ML-r2SCAN predicts that Zn2Hg4W4S11 in R3m, rhombohedral has a largest longitudinal e of 0.16 C/m². ML-r2SCAN gives MgZnTiO4 in P4122, tetragonal a largest longitudinal e of 0.01 C/m². ML-r2SCAN gives Be4TeO7 in F-43m, cubic a largest longitudinal e of 0.04 C/m². ML-r2SCAN+U and HSE06 predicts that SrBi2Fe2O7 in I4mm, tetragonal has a largest longitudinal e of 2.76 C/m².